Rough figures, taken from calculations and perturbed at random.

Going by approximate r2SCAN meta-GGA, the metastable charge-state transition level (7+/6+) referenced to the VBM for the (Ta(Hf)–C(O)) defect complex in monoclinic ordered Hf₀.₅Zr₀.₅O₂ (Pc, alloy with ordered site occupancy) (remark: the host may rearrange around C_O–Ta_Hf(+7); C_O–Ta_Hf(+7) may not be converged) should be about 2.28 eV.
In approximate r2SCAN meta-GGA, the metastable charge-state transition level (3+/2+) referenced to the VBM associated with the (Li(Ga)–C(N)) defect complex in GaN (remark: C_N–Li_Ga(+3) can rearrange into a lower defect; C_N–Li_Ga can rearrange into a lower defect) is about 1.2 eV.
The metastable charge-state transition level (2+/1+) referenced to the VBM obtained with approximate PBE0 for the (S(O)–Mg(Zn)) defect complex in ZnO is 0.71 eV.
If approximate HSE06 hybrid DFT is used for the (Te(Si)–Bi(Si)) defect complex in Si, the resulting metastable charge-state transition level (3+/2+) referenced to the VBM is 0.20 eV.
For reference, the approximate HSE06 hybrid DFT metastable charge-state transition level (0/1-) referenced to the VBM for the point defect Si(La) in hexagonal La₂O₃ (P3̄m1) is 4.80 eV.
As for Hf on Si's site next to S on O's site in alpha-quartz SiO2 (P3221), the metastable charge-state transition level (0/1-) referenced to the VBM with approximate HSE06 hybrid DFT comes out at 7.3 eV.
The approximate HSE06 hybrid DFT value of the metastable charge-state transition level (2+/1+) referenced to the VBM for the (N(O)–Al(Si)) defect complex in zircon-type HfSiO₄ (remark: the host may rearrange around Al_Si–N_O(+2)) is 2.99 eV.
Note on the (Sn(Ga)–Se(As)) defect complex in GaAs: metastable charge-state transition level (2+/1+) referenced to the VBM with approximate HSE06 hybrid DFT is 1.20 eV.
For the point defect Liᵢ in m-HfO₂ (remark: some electrons of Li_i(-1) may be the host's own), the metastable charge-state transition level (0/1-) referenced to the VBM at the approximate PBE0 level of theory is 5.99 eV.
For O vacancy in ZrSiO4 (I41/amd), approximate HSE06 hybrid DFT gives the metastable charge-state transition level (1+/0) referenced to the VBM as about 2.8 eV.
